Machine-learning estimates, not calculations

Within surrogate HSE06, Mg substituting for C and one In atom in place of a host C atom side by side in 4H-SiC [P63mc] (remark: shallow levels aren't counted) is found to have a +1/0 charge-state transition energy above the VBM of 1.14 eV.
Within ML-estimated HSE06, Ge on Zr's site next to Ti on Hf's site in HfZrO4 [Pc] (an ordered alloy) (remark: shallow levels aren't counted) is found to have a transition level above valence band (+2/+1) of 0.41 eV.
Mo on Hf's site next to Ti on Hf's site in monoclinic HfO2 was studied in surrogate HSE06 (remark: shallow levels aren't counted), where its -1/-2 ionization level above the VBM equals 4.77 eV.
Within ML-HSE06, the nearest-neighbour pair of a single P atom replacing Te and the Si-on-Zn substitution in cubic ZnTe (remark: shallow levels aren't counted) is found to have a ε(+1/-1) − E_V of 1.58 eV.
Within estimated HSE06, a complex of an interstitial Ni atom and the O monovacancy at nearest-neighbour separation in hafnon, HfSiO4 (remark: shallow levels aren't counted) is found to have a transition level above valence band (+5/+4) of 0.13 eV.
Within estimated HSE06, Ba on Ga's site next to Ca on Ga's site in zinc-blende GaP (remark: shallow levels aren't counted) is found to have a transition level above valence band (+1/0) of 0.08 eV.
Within estimated HSE06, one C atom in place of a host As atom in the first coordination shell of Nb occupying one Ga site in zinc-blende GaAs (remark: shallow levels aren't counted) is found to have a thermodynamic charge transition level (+1/0) from the valence band of 0.7 eV.
Within surrogate HSE06, As on the N site paired with a La_Ga substitution in α-GaN (remark: shallow levels aren't counted) is found to have a +2/+1 thermodynamic level (from VBM) of 0.47 eV.
Within ML-HSE06, the Li_Al-Li_Al complex in alpha-Al2O3 [R-3c] (remark: shallow levels aren't counted) is found to have a ε(+1/0) referenced to the valence band edge of 0.6 eV.
Within ML-estimated HSE06, a complex of an extra, interstitial Co atom and a Cu interstitial in cubic diamond (C) (remark: shallow levels aren't counted) is found to have a location of ε(+2/+1) above the valence band edge of 1.66 eV.
As occupying one O site in the first coordination shell of the Si-on-Al substitution in rhombohedral LaAlO3 [R-3c] was studied in ML-predicted HSE06 (remark: shallow levels aren't counted), where its transition level above valence band (+4/+2) equals 1.49 eV.
Within estimated HSE06, the first-neighbour pair formed by one Mn atom in an interstitial position and a single H interstitial in silicon (remark: shallow levels aren't counted) is found to have a thermodynamic +1/0 level above the valence band of 0.67 eV.
Within ML-estimated HSE06, a Be_La substitution next to S on the O site in hexagonal La2O3 (remark: shallow levels aren't counted) is found to have a location of ε(+1/-1) above the valence band edge of 2.34 eV.
The nearest-neighbour configuration of an interstitial Na atom and Y at a site normally held by Si in α-quartz SiO2 was studied in estimated HSE06 (remark: shallow levels aren't counted), where its thermodynamic charge transition level (+2/+1) from the valence band equals 0.18 eV.
Within ML-predicted HSE06, P on the O sublattice as a nearest neighbour of the F_i defect in ceria (CeO2) [Fm-3m] (remark: shallow levels aren't counted) is found to have a location of ε(+6/+4) above the valence band edge of 1.22 eV.
Zr substituting for Al next to the P_N substitutional defect in wurtzite AlN was studied in surrogate HSE06 (remark: shallow levels aren't counted), where its energy of the +1/0 transition above the valence band top equals 4.34 eV.
The first-neighbour pair formed by S at an interstitial site and O occupying one S site in bulk 2H-MoS2 was studied in estimated HSE06 (remark: shallow levels aren't counted), where its ε(+1/0) referenced to the valence band edge equals 0.26 eV.
Cd on Ga's site next to interstitial Co in beta-Ga2O3 was studied in estimated HSE06 (remark: shallow levels aren't counted), where its +1/0 ionization level above the VBM equals 2.96 eV.
Interstitial F next to interstitial K in orthorhombic Si2N2O was studied in ML-estimated HSE06 (remark: shallow levels aren't counted), where its +1/0 level, VBM-referenced equals 0.38 eV.
Al replacing a B atom paired with Sr at a B site in hexagonal BN was studied in surrogate HSE06 (remark: shallow levels aren't counted), where its 0/-1 level, VBM-referenced equals 2.5 eV.
Within ML-predicted HSE06, Hf on Ga's site next to interstitial In in crystalline InGaZnO4, with Ga and Zn ordered in rows (remark: shallow levels aren't counted) is found to have a ε(+4/+2) − E_V of 2.08 eV.
Within ML-estimated HSE06, the Si_Zr-H_i pair in monoclinic ZrO2 (remark: shallow levels aren't counted) is found to have a (+1/-1) level measured from the valence band maximum of 3.61 eV.
Rhenium at a beryllium site beside sodium replacing a beryllium atom in wurtzite BeO was studied in ML-estimated HSE06 (remark: shallow levels aren't counted), where its +2/+1 ionization level above the VBM equals 2.6 eV.
A defect pair of F incorporated on the O sublattice and an interstitial vanadium atom in cubic Y₂O₃ [Ia3̄, No. 206] was studied in estimated HSE06 hybrid DFT (remark: shallow levels aren't counted), where its (+2/+3) thermodynamic transition level above the valence band edge equals 3.03 eV.
A complex of substitutional Be on the Sn sublattice and Li in place of one Sn atom in rutile SnO2 was studied in estimated HSE06 (remark: shallow levels aren't counted), where its 0/-1 ionization level above the VBM equals 1.02 eV.
Within ML-HSE06, phosphorus at a silicon site next to rhenium replacing a silicon atom in β-Si3N4 (remark: shallow levels aren't counted) is found to have a transition level above valence band (0/-1) of 3.92 eV.
Within ML-predicted HSE06, Se at a site normally held by O and Te at a site normally held by O side by side in wurtzite ZnO [P63mc] (remark: shallow levels aren't counted) is found to have a E(+2/+1) − E_VBM of 0.57 eV.
A vacancy of Al next to interstitial Co in zinc-blende AlAs [F-43m] was studied in ML-predicted HSE06 (remark: shallow levels aren't counted), where its ε(+1/0) − E_V equals 0.21 eV.